β-(InxGa1−x)2O3 (x = 0.125)/β-AlGaO3 heterostructure, pseudomorphic on β-Al0.75Ga1.25O3(001) by an ML model of a dielectric-dependent hybrid with spin–orbit coupling (remark: this method failed a lab check) -> electron barrier from the first layer into the second 1.18 eV
Re3Y/alumina stack, interfacial oxygen 2 nm⁻² by ML-r2SCAN (remark: a learned potential made the glass) -> unrelaxed work of separation 3.01 J/m²